Surrogate-model predictions

Within surrogate HSE06, a B atom occupying a Si site beside an As_Si substitution in low quartz (SiO2) (remark: shallow levels aren't counted) is found to have a location of ε(0/-2) above the valence band edge of 5.4 eV. Nb at a site normally held by Ge with a vacancy left by a missing Ge atom as its nearest neighbour in α-quartz GeO2 in P3121 was studied in estimated HSE06 (remark: shallow levels aren't counted), where its thermodynamic -1/-3 level above the valence band equals 4.22 eV. The Mg_Be-Te_O pair in wurtzite BeO was studied in ML-estimated HSE06 (remark: shallow levels aren't counted), where its position of the +4/+3 level above the VBM equals 0.22 eV. Sulfur substituting for oxygen next to interstitial cobalt in HfZrO4 in Pc (an ordered alloy) was studied in ML-estimated HSE06 (remark: shallow levels aren't counted), where its ε(+7/+5) referenced to the valence band edge equals 1.04 eV. Sc on Hf's site next to Te on O's site in HfO2 in Pca21 was studied in ML-estimated HSE06 (remark: shallow levels aren't counted), where its -1/-3 ionization level above the VBM equals 5.76 eV. The 1NN complex of an extra Cr atom between lattice sites with Mo occupying one In site in bixbyite In2O3 in Ia-3 was studied in ML-predicted HSE06 (remark: shallow levels aren't counted), where its position of the +6/+5 level above the VBM equals 0.61 eV. Cr in an interstitial position complexed with vanadium in an interstitial position in Ge was studied in ML-predicted DFT-HSE06 (remark: shallow levels aren't counted), where its transition level above valence band (+1/0) equals 0.67 eV. The Sn-on-Si substitution and a vacancy left by a missing O atom side by side in zircon, ZrSiO4 was studied in ML-estimated HSE06 (remark: shallow levels aren't counted), where its transition level above valence band (-1/-2) equals 5.66 eV. Carbon at an indium site next to phosphorus replacing an indium atom in zinc-blende InP was studied in ML-HSE06 (remark: shallow levels aren't counted), where its (+2/+1) level measured from the valence band maximum equals 0.58 eV. Within ML-predicted HSE06, the N interstitial as a nearest neighbour of one In atom in place of a host Si atom in silicon (remark: shallow levels aren't counted) is found to have a 0/-1 level, VBM-referenced of 1.12 eV. Within estimated HSE06, carbon substituting for oxygen next to a V_Ga vacancy in beta-Ga2O3 (remark: shallow levels aren't counted) is found to have a ε(+5/+4) referenced to the valence band edge of 1.5 eV. A nearest-neighbor pair of a Be atom at an interstitial site and Si on the O site in cubic Y2O3 in Ia-3 was studied in ML-predicted HSE06 (remark: shallow levels aren't counted), where its ε(+2/+1) referenced to the valence band edge equals 2.78 eV. La on Ca's site next to Si on Ca's site in fluorite CaF2 was studied in surrogate HSE06 (remark: shallow levels aren't counted), where its ε(+1/-1) above the valence band maximum equals 8.02 eV. Within ML-estimated HSE06, the 1NN complex of K substituting for Mg with K at a site normally held by Mg in rock-salt MgO (remark: shallow levels aren't counted) is found to have a 0/-1 thermodynamic level (from VBM) of 1.08 eV. An interstitial Li atom as a nearest neighbour of the Nb_B substitutional defect in BN in F-43m was studied in ML-HSE06 (remark: shallow levels aren't counted), where its ε(+2/+1) above the valence band maximum equals 2.74 eV. A complex of substitutional N on the As sublattice and an extra, interstitial Fe atom in zinc-blende GaAs in F-43m was studied in surrogate HSE06 (remark: shallow levels aren't counted), where its transition level above valence band (+1/0) equals 0.72 eV. P at a site normally held by O paired with Te at a site normally held by O at nearest-neighbour distance in monoclinic ZrO2 was studied in estimated HSE06 (remark: shallow levels aren't counted), where its transition level above valence band (+5/+3) equals 2.17 eV. A complex of a Cu atom occupying a Zn site and a K interstitial in wurtzite ZnO in P63mc was studied in surrogate HSE06 (remark: shallow levels aren't counted), where its +1/0 thermodynamic level (from VBM) equals 1.87 eV. A nearest-neighbor pair of interstitial Be and Ge replacing a Si atom in β-Si3N4 was studied in estimated HSE06 (remark: shallow levels aren't counted), where its location of ε(0/-2) above the valence band edge equals 4.97 eV. Within ML-estimated HSE06, Ba on the C sublattice in the first coordination shell of the Ru-on-C substitution in C in Fd-3m (remark: shallow levels aren't counted) is found to have a ε(+1/0) above the valence band maximum of 2.52 eV. B substituting for Ga paired with Ti in place of one Ga atom in wurtzite GaN in P63mc was studied in estimated HSE06 (remark: shallow levels aren't counted), where its position of the +1/0 level above the VBM equals 2.8 eV. Within ML-estimated HSE06, Pt on Si's site next to interstitial Co in 4H-SiC in P63mc (remark: shallow levels aren't counted) is found to have a location of ε(-1/-2) above the valence band edge of 2.84 eV. Nb at a site normally held by Sc directly beside a vacant O site in cubic Sc2O3 in Ia-3 was studied in surrogate HSE06 (remark: shallow levels aren't counted), where its +4/+3 level relative to the VBM equals 2.91 eV. Within estimated HSE06, a single Mn interstitial immediately neighbouring the Li interstitial in ceria (CeO2) (remark: shallow levels aren't counted) is found to have a (+6/+5) level measured from the valence band maximum of 0.78 eV. Within ML-HSE06, the Ba_Al substitutional defect adjacent to O at a site normally held by N in wurtzite AlN (remark: shallow levels aren't counted) is found to have a transition level above valence band (-1/-2) of 5.55 eV. Within estimated HSE06, the La-on-Al substitution as a nearest neighbour of Be occupying one Al site in theta-Al2O3 (remark: shallow levels aren't counted) is found to have a thermodynamic +2/+1 level above the valence band of 0.18 eV. Within surrogate HSE06, the Nb-on-B substitution paired with substitutional Ta on the B site at nearest-neighbour distance in zinc-blende BAs (remark: shallow levels aren't counted) is found to have a position of the +1/0 level above the VBM of 1.3 eV. Ba on Al's site next to interstitial Fe in zinc-blende AlAs in F-43m was studied in ML-estimated HSE06 (remark: shallow levels aren't counted), where its +1/0 level, VBM-referenced equals 0.73 eV. Within ML-HSE06, As on W's site next to Zr on W's site in bulk 2H-WSe2 (remark: shallow levels aren't counted) is found to have a transition level above valence band (0/-1) of 0.1 eV. Within ML-predicted HSE06, P on Ga's site next to a vacancy of Zn in crystalline InGaZnO4, with Ga and Zn ordered in rows (remark: shallow levels aren't counted) is found to have a ε(+2/+1) referenced to the valence band edge of 0.51 eV. The first-neighbour pair formed by the C_i defect and the In_Si substitutional defect in orthorhombic Si2N2O was studied in surrogate HSE06 (remark: shallow levels aren't counted), where its transition level above valence band (-1/-3) equals 5.12 eV.